Rough figures, taken from calculations and perturbed at random

Calculations on S on As's site next to a vacancy of As in cubic GaAs with approximate HSE06 (remark: the host may rearrange around S_As–v_As(0); S_As–v_As(-1) can rearrange into a lower defect; the host may rearrange around S_As–v_As(-1); S_As–v_As can rearrange into a lower defect) yield a ε(0/-1) referenced to the valence band edge of 0.76 eV.

Calculations on the Au_Si-P_Si pair in Si-I with approximate HSE06 (remark: at or just beyond a band edge in HSE06) yield a transition level above valence band (+2/+1) of -0.06 eV.

Calculations on a complex of the Ba_Hf substitutional defect and La at a site normally held by Hf at nearest-neighbour separation in monoclinic HfO2 (P21/c) with approximate HSE06 (remark: the host may rearrange around Ba_Hf–La_Hf(-1)) yield a ε(-1/-3) referenced to the valence band edge of 1.64 eV.

With approximate HSE06, we obtain for a nearest-neighbor pair of a silicon atom occupying an aluminum site and substitutional lanthanum on the aluminum sublattice in alpha-Al2O3 a ε(+2/+1) − E_V of 0.82 eV.